Task: estimate the ML model of a dielectric-dependent hybrid + spin-orbit coupling result for LaSc0.5Lu0.5O3/BiLuO3, (001) orientation, at the in-plane lattice constant of BaSn0.25Ti0.75O3 (remark: this method failed a lab check).
Answer: hole barrier from the first layer into the second -0.8 eV

Q: What does an ML model of a dielectric-dependent hybrid + spin-orbit coupling give for SrSnO3/La0.5Y0.5ScO3, (001) orientation, at the in-plane lattice constant of PbHfO3 (remark: this method failed a lab check)?
A: The hole barrier from the first layer into the second is -0.6 eV.

Q: What does an ML model of a dielectric-dependent hybrid + spin-orbit coupling give for Sr0.5Pb0.5Zr0.25Hf0.75O3/PbZr0.5Hf0.5O3 on KNbO3(001) (remark: this method failed a lab check)?
A: The hole barrier from the first layer into the second is 0.1 eV.

Q: What does an ML model of a dielectric-dependent hybrid + spin-orbit coupling give for CaSnO3/KNb0.75Sb0.25O3 on SrTiO3(001) (remark: this method failed a lab check)?
A: The hole barrier from the first layer into the second is -0.4 eV.

Q: What does an ML model of a dielectric-dependent hybrid + spin-orbit coupling give for NaSbO3/AgTa0.25Nb0.75O3, (001) orientation, at the in-plane lattice constant of PrScO3 (remark: this method failed a lab check)?
A: The hole barrier from the first layer into the second is -1.2 eV.

Q: What does an ML model of a dielectric-dependent hybrid + spin-orbit coupling give for LaScO3/NaSbO3 on K0.5Ag0.5TaO3(001) (remark: this method failed a lab check)?
A: The hole barrier from the first layer into the second is 0.6 eV.

Q: What does an ML model of a dielectric-dependent hybrid + spin-orbit coupling give for BaTiO3/SrHf0.25Ti0.75O3 on LaAl0.25Sc0.75O3(001) (remark: this method failed a lab check)?
A: The hole barrier from the first layer into the second is 0.3 eV.

Task: estimate the ML model of a dielectric-dependent hybrid + spin-orbit coupling result for Y0.5Bi0.5GaO3/PbSn0.5Ti0.5O3, (001) orientation, at the in-plane lattice constant of YInO3 (remark: this method failed a lab check).
Answer: hole barrier from the first layer into the second 0.0 eV